Crystal, Symmetry, Theory, Result
FeCo2Ta3Pt3, Imm2, ML-r²SCAN, E 240 GPa
RbKNpO4, P-1, ML-r2SCAN+U+rVV10, predicted E_g (direct) 2.2 eV
CaAg3Sn3, R-3, ML-r²SCAN, Q_LSP (−ε′/ε″) at 633 nm 0.2
Nd5Mg2, C2/c, ML-r²SCAN, S-wave velocity V_S 1.6 km s⁻¹
CaMgZn2H8, P-3, ML-r2SCAN + SOC, k-linear conduction-band spin-splitting coefficient 0.000 eV Å
P63/mmc magnesium (10-10)/Pm-3m ThRh3 (111) junction, -, ML-r2SCAN+rVV10, contact potential difference Φ(Mg) − Φ(ThRh3) -0.2 eV
CoRh3Ga, R3m, ML-r²SCAN, net magnetic moment μ 0.35 μB per atom
Y5Si2GeP, P4/mmm, ML-r²SCAN, stiffness coefficient c12 38 GPa